Estimates, from a fitted model

For each compound: ML-estimated thermal conductivity [W/(m K)]; ML-estimated volume modulus [gigapascals]; ML-estimated shear modulus [GPa]; ML-estimated Youngs modulus [gigapascals]; ML-estimated Debye temperature [K]
KFeTi3O8: 3.05 110 49.8 132 500
PrAlS3: 1.40 80 39.6 97 350
CuBiSe2: 0.76 50 19.7 50 180
Li9BiTe6: 0.89 26 13.8 33.9 200
RhB4: 30.7 240 147 359 710
Dy6As2Ru: 2.31 72 36.6 96 230
AgY(WO4)2: 1.93 120 39.3 102 310
H19.25K0.75C3N4O10: 1.23 19 9.6 24.4 350
K8Na3Ga4I9Cl14: 0.51 15 6.5 16.8 150
Y0.99Ni0.01VO4: 9.6 140 52 139 480
LaSbPd: 1.75 77 32.7 89 230
CuCo1.32Sn0.68Te4: 1.05 54 23.6 62 200
Cu0.45Ag0.5InTe0.8Se1.2: 1.17 44 16.9 45.8 180
K4Ni2S8AsAg3: 0.67 27 12.1 31.7 210
Mg3Al2Si3S12: 1.66 64 32.1 83 410
Ca3Ti2O7: 2.46 160 84 211 610
ZrFe0.8SiNi0.2: 5.7 160 94 239 470
Lu2CuTi2Cr2O14: 2.11 100 41.3 109 390
RbAs2SeO3F5: 1.00 17 10.4 26.3 200
CsTi2AlO6: 2.35 100 58 155 480
Rb3Tb2Gd3W6O27: 2.60 110 42.2 108 320
TlH3: 3.28 19 9.9 25.5 160
lithium hexafluoroferrate: 3.29 56 33.0 81 500
Eu3PSb: 1.40 44 28.1 68 210